# Surrogate-model predictions for materials that may not exist (not first-principles results)

Compound & Space group & System & Theory & Result \\
\hline
Cu2CaO3 & P-3m1 & (10-12) surface & an ML model of the study of adsorption in HSE06 (starting from r²SCAN's structures) & adsorption energy of CO by HSE06 -0.85 eV \\
Mn2Pd3Sn & P-3m1 & (11-20) surface & ML-r²SCAN & adsorption energy of H by r2SCAN -0.40 eV \\
Lu2InTe & P63/mmc & (10-10) surface & ML-RPBE & adsorption energy of OH by RPBE -1.78 eV \\
Li$_{3}$Pt$_{4}$Al(211) surface & Im$\bar{3}$m, cubic & - & an ML model of the study of adsorption in HSE06 (starting from r²SCAN's structures) & adsorption energy of H by HSE06 -0.91 eV \\
Al4Si3 & Pmma & (001) surface & an ML model of the study of adsorption in HSE06+D4 (starting from r²SCAN's structures) & adsorption energy of CO by HSE06+D4 -0.79 eV \\
Mg$_{4}$Zr$_{6}$Mo$_{6}$Ge$_{2}$C$_{9}$(001) surface & C2/m, monoclinic & - & an ML model of the study of adsorption in HSE06 (starting from r²SCAN's structures) & adsorption energy of C by HSE06 3.88 eV \\
hafnium silicate(001) surface & I4$_{1}$/a, tetragonal & - & an ML model of the study of adsorption in HSE06 (starting from r²SCAN's structures) & adsorption energy of H by HSE06 1.27 eV \\
Cs3SrNiSn9Mo3 & I4mm & (001) surface & an ML model of the study of adsorption in HSE06 (starting from r²SCAN's structures) & adsorption energy of H by HSE06 -0.20 eV \\
orthorhombic Ba8ZnTc3Ru3Au4 & Pmmm & (0 1 0)-oriented surface & ML-RPBE & adsorption energy of N by RPBE 0.23 eV \\
Ta$_{2}$V$_{4}$C$_{3}$As$_{3}$(201) surface & C2/c, monoclinic & - & ML-RPBE & adsorption energy of HCOO by RPBE -1.85 eV \\
Ga$_{5}$Te$_{6}$(01$\bar{1}$8) surface & R$\bar{3}$m, rhombohedral & - & ML-r²SCAN & adsorption energy of H2O by r2SCAN -0.61 eV \\
V$_{3}$Mo$_{2}$Ge$_{3}$(102) surface & Amm2, orthorhombic & - & ML-r²SCAN & adsorption energy of H by r2SCAN -1.05 eV \\